formula; space group; system; functional; remark; result
Sc5Ni4Ga; No. 123; -; ML-r2SCAN; -; elastic shear modulus 48.0 GPa
(0 1 0)-oriented K3TaNb2B6S18 surface; No. 31; -; ML-r2SCAN; -; surface energy per unit area 0.13 J/m^2
interface of BaxSr1−xHfO3 (x = 0.5) with PbHfxTi1−xO3 (x = 0.5), coherently strained to (001)-oriented GdScO3; -; -; an ML model of a dielectric-dependent hybrid+SOC; this method failed a lab check; conduction-band edge of the second layer above that of the first layer -1.45 eV
potassium metaaluminate; No. 122; -; ML-r2SCAN+U and HSE06; -; low-frequency dielectric constant 7.9
Rh5Ge; No. 65; -; ML-PBEsol; -; electrical resistivity at 300 K 31.8 uOhm cm
InPdS; P213; (100) surface; ML-BEEF-vdW, on RPBE's structures; -; BEEF-vdW oxygen adsorption energy E_ads 1.32 eV
Cs2As7SI2O12; No. 181; -; ML-r2SCAN+rVV10; -; hole eff. mass 2.67 m₀
SiVCl4; No. 63; -; ML-r2SCAN+U; -; estimated bandgap 2.47 eV